Source of all values: a machine-learned model estimating the named method's output, not calculations or measurements. Some random noise has been added.

For a film of Fe(110) on BaO-terminated cubic perovskite-structured BaTiO₃(001) with sulfur at 6.3 atoms per nm² at the interface (remark: this method failed a lab check: a work of adhesion's change between two substrates), the relaxed separation energy per unit area at the ML-predicted r²SCAN+rVV10 level of theory is 0.3 J m-2.
[ML-predicted r²SCAN+rVV10] The work of separation (relaxed, with the impurity staying on whichever surface gives the lower energy) for an interface holding 3.9e14 aluminum atoms per square centimetre between Rh(001) and fluorite-structured CaF₂(111) (remark: this method failed a lab check: a work of adhesion's change between two substrates) is about 1.0 J m-2.
Property: relaxed work of separation (impurity left on the energetically preferred surface); system: the interface between Al₃Sc(111) and Zr-terminated aluminium diboride-structured ZrB₂(0001) containing chlorine at 2/3 monolayer coverage (remark: this method has passed no lab check, and failed one on pairs that react); ML-predicted r²SCAN+rVV10 value: about 0.4 J m-2.
The relaxed work of separation obtained with ML-predicted r²SCAN+rVV10 for a film of Ag(001) on rutile-structured IrO₂(100) with chlorine at a coverage of 1.00 ML at the interface (remark: this method has passed no lab check, and failed one on pairs that react) is 1.8 J m-2.
Checked the ML-predicted DFT (r2SCAN) film-substrate work of separation (including relaxation, with the impurity remaining on the surface where it is more stable) for CoAl(110) on γ-LiAlO2-structured LiAlO₂(100) with boron at an areal density of 10.4 nm^-2 trapped beneath the film (remark: not checked against measurements) and got 0.3 J m-2.
If ML-predicted DFT (r2SCAN) is used for Nb(110) in contact with fluorite-structured BaF₂(110) across an interface containing 7.5 atoms of boron per square nanometre (remark: not checked against measurements), the resulting relaxed work of adhesion is 0.4 J m-2.
Next is Zn(0001)/C-terminated tungsten carbide-structured WC(0001) with 3.9 atoms of oxygen per square nanometre between film and substrate (remark: this method has passed no lab check, and failed one on pairs that react), where ML-predicted r²SCAN+rVV10 puts the relaxed work of separation (impurity left on the energetically preferred surface) at 2.6 J m-2.
For a film of CuZn(110) on molybdenum disilicide-structured WSi₂(001) with nitrogen impurities at 6.5e14 cm⁻² at the interface (remark: not checked against measurements), the work of separation after relaxation at the ML-predicted DFT (r2SCAN) level of theory is 1.94 J m-2.
ML-predicted DFT (r2SCAN) relaxed adhesion energy (work per area to split the interface, minimized over which surface keeps the impurity) for the Bi(0001)/TaN-terminated TaN(101̄1) (tungsten carbide type) interface after the addition of sulfur at an areal density of 3.0 nm^-2 (remark: not checked against measurements): 0.2 J m-2.
